Output of a DFT surrogate for possibly hypothetical materials (not calculations):

With ML-r2SCAN+rVV10 with HSE06 band edges, we obtain for the apatite Ca5P3O12F(0001)/hexagonal GaS(0001) heterointerface a valence offset (film less substrate) of -1.15 eV. Calculations on Fm-3m LiI(100) on Imma Zn2SnO4(001) [spinel (100)] with ML-r2SCAN+rVV10 with HSE06 band edges yield a valence offset (film less substrate) of 1.37 eV. Calculations on the cubic CaF2(110)/monoclinic LaTaO4(100) heterointerface, fit 3 with ML-r2SCAN+rVV10 with HSE06 band edges yield a valence offset (film less substrate) of -2.46 eV. Calculations on the tetragonal GeO2(110)/rhombohedral MgAl2Se4(0001) heterointerface with ML-r2SCAN+rVV10 with HSE06 band edges yield a valence offset (film less substrate) of -3.61 eV.